Ca₂Pd₆As [C2/m, monoclinic] was studied in ML-r2SCAN, where its cohesive energy with SOC equals 4.20 eV atom⁻¹.

Zn5Ga4Sn [P4/mmm] was studied in ML-r2SCAN, where its cohesive energy with SOC equals 2.05 eV atom⁻¹.

Within ML-r2SCAN+rVV10, RbAsSe2 [R-3m] is found to have a cohesive energy with SOC of 2.89 eV atom⁻¹.

Within ML-r2SCAN, Ca₁₁CdO₁₂ [P4/mmm, tetragonal] is found to have a cohesive energy with SOC of 5.47 eV atom⁻¹.

Within ML-r2SCAN, La₃Y₅Ag₆Sn₃Ge₃C [Amm2, orthorhombic] is found to have a cohesive energy with SOC of 4.38 eV atom⁻¹.

CuBrSnSe2 [Cmc21] was studied in ML-r2SCAN, where its cohesive energy with SOC equals 3.06 eV atom⁻¹.

CaAu₂Bi [Fm3̄m, cubic] was studied in ML-r2SCAN+rVV10, where its cohesive energy with SOC equals 3.47 eV atom⁻¹.

Within ML-r2SCAN+rVV10, K₂Tl₂P₂S₆ [C2/m, monoclinic] is found to have a cohesive energy with SOC of 3.34 eV atom⁻¹.

Ba₂Ca₂Sb₂As [P4/mmm, tetragonal] was studied in ML-r2SCAN+rVV10, where its cohesive energy with SOC equals 3.66 eV atom⁻¹.

SrMnCu2Te2F2 [P4mm] was studied in ML-r2SCAN, where its cohesive energy with SOC equals 3.94 eV atom⁻¹.

Ca₄CoGe₃ [Pmm2, orthorhombic] was studied in ML-r2SCAN, where its cohesive energy with SOC equals 3.56 eV atom⁻¹.

HfAgPd [I4mm] was studied in ML-r2SCAN, where its cohesive energy with SOC equals 4.83 eV atom⁻¹.

Within ML-r2SCAN+rVV10, Co₂CuO₆ [P3̄1m, trigonal] is found to have a cohesive energy with SOC of 4.24 eV atom⁻¹.

Within ML-r2SCAN+rVV10, ordered Ga₀.₈₇₅Al₀.₁₂₅Sb [F4̄3m, cubic] is found to have a cohesive energy with SOC of 3.10 eV atom⁻¹.

Sc2RhGe2 [P4/mbm] was studied in ML-r2SCAN, where its cohesive energy with SOC equals 5.13 eV atom⁻¹.

Within ML-r2SCAN, Pb₃SiO₈ [Immm, orthorhombic] is found to have a cohesive energy with SOC of 4.02 eV atom⁻¹.